# Output of a DFT surrogate for known or invented materials

| Formula | Symmetry | System | Theory | Remark | Result |
|---|---|---|---|---|---|
| Si$_{0.71}$Ba$_{0.22}$Ca$_{0.07}$O$_{1.374}$N$_{0.224}$ glass | - | - | ML-r2SCAN+rVV10 | a learned potential made the glass | formation energy E$_{f}$ -2.82 eV atom⁻¹ |
| Ag$_{3}$Ta gate on amorphous SiO$_{2}$ | - | - | ML-r2SCAN | a learned potential made the glass; this method failed a lab check | effective work function (EWF) 3.91 eV |
| TlPt2S3 | P-3m1 | - | ML-r2SCAN+rVV10 | - | effective hole mass 0.67 m_0 |
| monoclinic GeSbBr$_{8}$ | C2 | - | ML-r2SCAN+rVV10 | - | effective hole mass 5.7 m_0 |
| tetragonal tantalum zinc boride Ta4ZnB | P4/nbm, no. 125 | (211) surface | ML-r2SCAN | - | WF 4.40 eV |
| triclinic BiCoVO$_{5}$ | P$\bar{1}$ | - | ML-r2SCAN+U | - | bulk modulus B$_{0}$ 58 GPa |
| TiZnPtGa7 | I4mm | - | ML-r2SCAN | - | predicted E$_{gap}$ 0.00 eV |
| Na4Zn3Se5 | Pnma | - | ML-r2SCAN | - | predicted E$_{gap}$ 2.04 eV |
| W(110)/TiSi-ended Mn5Si3-structured Ti$_{5}$Si$_{3}$(10$\bar{1}$1) | - | - | ML-r2SCAN+rVV10 | this method failed a lab check | work of separation 4.40 J m⁻² |
| cubic Ca(111)/orthorhombic MgB$_{7}$(011) interface | - | - | ML-r2SCAN+rVV10 with HSE06 band edges | this method failed a lab check | n-SBH 1.00 eV |
| amorphous Si$_{0.9}$Zn$_{0.1}$O$_{1.9}$/Si | - | - | ML-r2SCAN with hybrid band edges | a learned potential made the glass; this method failed a lab check | conduction band offset (Si$_{0.9}$Zn$_{0.1}$O$_{1.9}$ relative to Si) 2.58 eV |
| CaCuSF | P4/nmm | V on Cu's site | ML-r2SCAN with HSE06 band edges | further charges may be stable | (0/-) CTL above the VBM 2.42 eV |
| 83HfO$_{2}$–8.8Nb$_{2}$O$_{5}$–8.2La$_{2}$O$_{3}$ glass (mol%) | - | - | ML-r2SCAN | a learned potential made the glass | static dielectric constant 20.7 |
| Li3CuTe2 | P-4m2 | - | ML-r2SCAN+rVV10 | - | effective hole mass 0.61 m_0 |
| film of KLaTe2(0001) on lithium cobalt oxide (0001) | - | - | ML-r2SCAN+rVV10 | this method failed a lab check | work of separation 0.99 J m⁻² |
| Sb$_{48}$As$_{3}$Se$_{31}$Te$_{18}$ glass | - | - | ML-r2SCAN+rVV10 | a learned potential made the glass | formation energy E$_{f}$ -0.06 eV atom⁻¹ |